Estimates from a network trained on simulations for real and hypothetical materials (not calculations).

Formula, Space group, Functional, Result
NaAgCeSe3, P2_1/m, ML-r2SCAN+rVV10 shifted to the HSE06 gap, double refraction for 589 nm light 0.7
MgGaAlSe4, I-4, ML-r2SCAN+rVV10 and HSE06, lattice contribution to the static dielectric constant 2.7
NH4(HF)3F, R3c, ML-r2SCAN+rVV10 shifted to the HSE06 gap, index of refraction at 589 nm 1.4
LaY5O9, Cm, ML-r2SCAN shifted to the HSE06 gap, photovoltaic efficiency limit of a 0.5 μm film from direct optical transitions 0 %